crystal, space group, functional, spin splitting of the conduction band [meV]
C4H10ClN, "Pnma, No. 62", ML-r2SCAN + SOC, 0.0
AgDyBaSe3, "Cmcm, No. 63", ML-r2SCAN + SOC, 0.0
KBa2AsO, R3m, ML-r2SCAN + SOC, 0.0
C4H8CaO10P2, P2/c, ML-r2SCAN + SOC, 0.0
Na3K7GeSe7, "Pnma, No. 62", ML-r2SCAN + SOC, 0.0
LaZn3In3Te8, Pmc21, ML-r2SCAN + SOC, 8.5
Cs2MgBr2Cl2, I4/mmm, ML-r2SCAN + SOC, 0.0
C32H30Bi2, "P-1, No. 2", ML-r2SCAN + SOC, 0.0